Machine-learning estimates, not calculations

* Fe (111) (Im-3m)/Zr3Al3C5 (0001) (P63/mmc) interface: surrogate r2SCAN+rVV10 work of separation 2.82 J/m²
* Mo3Ga (100) (Pm-3n)/NiGe (001) (Pnma) interface: surrogate r2SCAN+rVV10 work of separation 3.56 J/m²
* Ni3P (100) (I-4)/Mo (100) (Im-3m) interface: surrogate r2SCAN+rVV10 work of separation 5.14 J/m²
* YF3 (010) (β-YF3 type) covered by Li (110): surrogate r2SCAN+rVV10 (remark: this method failed a lab check: a work of adhesion's change between two substrates) work of separation 0.72 J/m²
* AlInAs2 (100) (P-4m2) [zincblende (110)]/CaZrO3 (001) (Pnma) interface: surrogate r2SCAN+rVV10 work of separation 1.82 J/m²
* Ir (100) (Fm-3m)/Zr9S2 (001) (I41/amd) interface: surrogate r2SCAN+rVV10 work of separation 6.14 J/m²
* LaSe (100) (Fm-3m)/BaMg2As2 (10-11) (P-3m1) interface: surrogate r2SCAN+rVV10 (remark: this method failed a lab check: work of separation) work of separation 0.98 J/m²
* LiF (100) (Fm-3m)/Gd3BiO3 (100) (C2/m) interface: surrogate r2SCAN+rVV10 work of separation 0.64 J/m²